Estimated by a model fitted to DFT

## MgCu2-type YNi2(110) grown on B2 LiTl(110)
surrogate r2SCAN+rVV10 results
interfacial work of separation: 2.17 J m⁻²

## cubic lead sulfide (110) grown on orthorhombic Sr2SnS4(010)
surrogate r2SCAN+rVV10 results
interfacial work of separation: 0.56 J m⁻²

## hexagonal terbium(10-10) grown on orthorhombic CaTi2O4(021)
surrogate r2SCAN+rVV10 results
interfacial work of separation: 3.15 J m⁻²

## film of antimony(0001) on C-terminated Ti3AlC(001)
surrogate r2SCAN+rVV10 results
remark: this method has passed no lab check, and failed one on pairs that react
interfacial work of separation: 1.2 J m⁻²

## cubic yttrium dodecaboride (111) grown on B2 TmTl(110)
surrogate r2SCAN+rVV10 results
interfacial work of separation: 3.21 J m⁻²

## hexagonal hafnium(0001) grown on tetragonal dititanium nitride (111)
surrogate r2SCAN+rVV10 results
interfacial work of separation: 4.2 J m⁻²

## Pmn21 WTe2(001) on Pmmn Cu3Al(021)
surrogate r2SCAN+rVV10 results
interfacial work of separation: 0.77 J m⁻²

## Fm-3m Au(111) on Fmmm Cs2P3(100)
surrogate r2SCAN+rVV10 results
remark: this method failed a lab check: work of separation
interfacial work of separation: 0.79 J m⁻²

## rhombohedral HgIn(01-12) grown on cubic barium oxide (100)
surrogate r2SCAN+rVV10 results
remark: this method failed a lab check: work of separation
interfacial work of separation: 0.76 J m⁻²

## rhombohedral PdCoO2(01-12) grown on hexagonal ruthenium(10-11)
surrogate r2SCAN+rVV10 results
interfacial work of separation: 3.32 J m⁻²

## B2 SmRh(111) grown on zinc-blende boron nitride (111)B
surrogate r2SCAN+rVV10 results
remark: this method failed a lab check: work of separation
interfacial work of separation: 3.47 J m⁻²

## α-Co2Si(101) grown on orthorhombic Nb3B4(001)
surrogate r2SCAN+rVV10 results
interfacial work of separation: 5.02 J m⁻²